A fitted model's guesses for materials that may not exist (not first-principles results)

Formula & Space group & Case & Functional & Remark & Result \\
\hline
CuP10 & P-1 & oxygen-for-phosphorus substitution (OP) & ML-r2SCAN+rVV10 with HSE06 band edges & further charges may be stable & (0/-1) acceptor level above the valence band 1.15 eV \\
ML SnO on a Re (10-10) electrode & - & - & ML-r2SCAN+rVV10 & - & unrelaxed work of adhesion 1.93 J m-2 \\
Sr7CdAl12O24S2 & R3m & - & ML-HSE & - & estimated band gap 4.20 eV \\
RbGe3As3 & Pnma & sulfur-for-arsenic substitution (SAs), at the chemical potential limit most favorable to the defect & ML-r2SCAN+rVV10 with HSE06 band edges & further charges may be stable & formation energy with the Fermi level at midgap 1.19 eV \\
LaNi3/diamond (110) contact & - & - & ML-r²SCAN & - & specific interfacial energy 3.47 J m-2 \\
amorphous Si:H (7 at.% H, density 2.226 g/cm³) & - & - & ML-r²SCAN & a learned potential made the glass & total dielectric constant (electronic + ionic) 15.5 \\
Rb4Mg3Cd3Te8 & I222 & (123) surface & ML-r2SCAN+rVV10 & - & specific surface energy 0.36 J m-2 \\
C7H7NO3(021) surface & P-1 & from the bulk band edges & ML-r²SCAN & - & E_vac − E_VBM 5.88 eV \\
Ti5AlSb3 & I4/mmm & - & ML-r²SCAN & - & estimated band gap 0.00 eV \\
Y7Al16In & P6/mmm & - & ML-r²SCAN & - & bulk modulus 78 GPa \\
B7H3Ru7Rh8 & P-3m1 & Rh and Ru on each other's sites, charge: 0 & ML-r²SCAN & - & formation energy of a close antisite pair -0.02 eV \\
Y2CuHfO6 & Pc & - & ML-HSE & - & formation enthalpy -3.07 eV/atom \\
amorphous Ta65Al26Ba9 oxide & - & - & ML-r²SCAN & a learned potential made the glass & total dielectric constant (electronic + ionic) 14.5 \\
YIrSi & I4_1md & - & ML-r²SCAN & - & intrinsic resistivity at 300 K 65 micro-ohm cm \\
Y2HfBP2Ru5 & P3m1 & - & ML-r²SCAN & - & formation enthalpy -0.86 eV/atom \\
crystalline Hf3Al on HfSiO4, with 2 O/nm² at the interface & - & - & ML-r²SCAN & a learned potential made the glass & unrelaxed W_sep 2.65 J m-2 \\
La3Al on amorphous HfSiO4 & - & - & ML-r²SCAN & a learned potential made the glass; this method failed a lab check & effective work function (EWF) 3.68 eV \\
amorphous Al-Y-Si-O (cation ratio Al:Y:Si = 47:43:10) & - & - & an ML model of a learned potential & - & dens. 3.95 g/cm^3 \\
Ga7SnP3Se3O & Cc & (001) surface & ML-r²SCAN & - & E_vac − E_VBM 5.32 eV \\
SrPd4P6 & C2/c & - & ML-r²SCAN & - & average electron effective mass 0.31 m_0 \\
MgPr2S4 & C2/m & - & ML-HSE & - & high-frequency dielectric constant 5.69 \\
Rh2ScIn & P4/mmm & - & ML-r²SCAN & - & bulk modulus 163 GPa \\
UMn2Tl2Se4(012) surface & P222 & - & ML-r2SCAN+rVV10 & - & specific surface energy 0.53 J m-2 \\
β-Al1.25In0.25Ga0.5O3/β-Al0.5In0.25Ga1.25O3 heterostructure, strained to β-Al0.25In0.25Ga1.5O3 (−201) & - & - & an ML model of a dielectric-dependent hybrid + SOC & this method failed a lab check & valence band offset (first layer relative to the second layer) -0.27 eV \\